formula	space group	theory	electron density-of-states effective mass [m₀]
C12H8Ag2N4	#15	ML-r²SCAN+rVV10	3.7